Properties predicted by machine learning for materials that may not exist (not simulated directly)

[ML-r²SCAN with HSE06 band edges] Ge(OH)Br in P-1, substitutional antimony impurity at the germanium site (Sb_Ge), at the allowed chemical potentials that minimize its formation energy (remark: further charges may be stable): formation energy (EF = Eg/2) = 1.22 eV
[ML-r2SCAN] Ca3Al3Si2SbO14 in C2221, (131) slab, from the bulk band edges: E_vac − E_VBM = 7.54 eV
[ML-r²SCAN+rVV10] Sc36GaFe7Sb23 in Cm: shear modulus of elasticity = 46.3 GPa
[ML-r²SCAN with HSE06's shift] amorphous (P2O5)0.587(ZrO2)0.413 (remark: a learned potential made the glass; this method failed a lab check): predicted Tauc optical gap = 5.89 eV
[ML-r2SCAN] BaCa2O3 in P-3m1, (10-13) slab: γ_surf = 0.62 J m⁻²
[ML-r²SCAN and r²SCAN+rVV10] cesium tetrachloroaurate (CsAuCl4) in P21/c: static dielectric constant κ = 5.13
[ML-r2SCAN] Mg3TeSe2 in Cmc21, temperature: 300: isotopically pure average lattice thermal conductivity at 300 K (r2SCAN, BTE) = 10.1 W/(m·K)
[ML-r²SCAN+rVV10] InGaSe5 in Cc, (100) slab: E_vac − E_VBM = 5.66 eV
[ML-r²SCAN+rVV10] Na2Ag2CdCl6 in C2/m: conduction-band effective mass = 0.41 m_0
[ML-HSE06] Al2MoO5 in P21/c, (110) surface, from the bulk band edges: E_vac − E_VBM = 6.52 eV
[ML-r2SCAN] CuCr5S8 in R3m, Cu–Cr antisite pair, charge: 0: close anti-site pair energy = 0.91 eV
[an ML model of a learned potential] amorphous Si0.55La0.28Ti0.17O0.93N0.62: density ρ = 4.18 g cm⁻³
[ML-r²SCAN+rVV10 with HSE06 band edges] Pnnm FeAs2(101) on Pm-3m BaSnO3(100): valence-band offset (FeAs2 minus BaSnO3) = 2.18 eV
[ML-r²SCAN+rVV10 with HSE06 band edges] P63/mmc Mg(0001) on Pmna MnP2O6(210) (remark: this method failed a lab check): n-type Schottky barrier height = 2.20 eV
[ML-r2SCAN] strontium selenide (SrSe) in Fm-3m, (111) slab: E_vac − E_VBM = 4.06 eV
[ML-r2SCAN] RuIr5Ga4 in P4/mmm: Drude plasma frequency = 5.08 eV
[ML-r²SCAN+rVV10] amorphous SiO2–Al2O3–TiO2–B2O3 (86.6 mol% SiO2, 4.3 mol% Al2O3, 6.4 mol% TiO2, 2.7 mol% B2O3) (remark: a learned potential made the glass): formation energy = -2.98 eV per atom
[ML-r2SCAN] CaSnN2 in Pna21: isotopically pure average lattice thermal conductivity at 300 K (r2SCAN, BTE) = 15.4 W/(m·K)
[ML-r²SCAN+rVV10] amorphous Hf86Co14 oxide (remark: a learned potential made the glass): elastic modulus (E) = 146 GPa
[ML-r2SCAN] amorphous Ga0.72Al0.28O0.59N0.61 (remark: a learned potential made the glass): zero-frequency dielectric constant = 11.6
[ML-r2SCAN] Hf5Co4Ru in P4/mmm: Drude plasma frequency = 3.72 eV
[ML-r2SCAN] BaAg2SnTeSe3 in Ama2: isotopically pure average lattice thermal conductivity at 300 K (r2SCAN, BTE) = 0.42 W/(m·K)
[ML-HSE06] LaCr4BiO15 in P2221: predicted energy gap = 3.52 eV
[ML-r2SCAN] MgZnSiO4 in Imma: electronic dielectric permittivity εel (r2SCAN meta-GGA) = 3.30
[an ML model of a dielectric-dependent hybrid + spin-orbit coupling] junction between SrSn0.25Ti0.75O3 and NaSbO3 on AgTaO3(001) (remark: this method failed a lab check): conduction-band offset (NaSbO3 minus SrSn0.25Ti0.75O3) = -1.42 eV
[ML-HSE06 + spin-orbit coupling] Al0.8125Ga0.1875Sb/AlAs0.0625Sb0.9375 on GaSb(001) (remark: this method failed a lab check): valence-band offset (Al0.8125Ga0.1875Sb minus AlAs0.0625Sb0.9375) = 0.13 eV
[ML-r²SCAN+rVV10] Ga5P3Se3 in Pmm2, (010) surface: γ_surf = 0.79 J m⁻²
[ML-r²SCAN with HSE06 band edges] TiNiGe in F-43m, titanium monovacancy (V_Ti) (remark: further charges may be stable): (-1/0) CTL above the VBM = 0.33 eV
[ML-r2SCAN] Sc16Al7InN24 in P2/m, (100) slab: γ_surf = 1.39 J m⁻²
[ML-r²SCAN and HSE06] LiY2Si5B3O18 in P1: static dielectric constant κ = 7.4
[ML-r2SCAN] Mg4Cr3Ir in Pmmm: E_form = 0.00 eV per atom
[ML-r2SCAN] CaInGaO4 in R-3, for T = 300 K: κL (isotopically pure) = 5.8 W/(m·K)